ML-r2SCAN predicts that Y6SbSe12 [R-3] has a cohesive energy with spin-orbit coupling of 4.7 eV/atom.

ML-r²SCAN+rVV10 shifted to the HSE06 gap predicts that C10H14B2MgCl4N2O4 [P-1] has a refractive index at long wavelengths of 1.7.

ML-r²SCAN with HSE06 band edges gives Mg_{Y} in SrY2PtO6 [R3] (in the growth that favours it most) (remark: further charges may be stable) a formation energy with Fermi level at valence band top (charge +2) of 0.8 eV.

ML-r2SCAN gives YZrS2 [P4/mmm] a daylight through a 10 nm film of 63 %.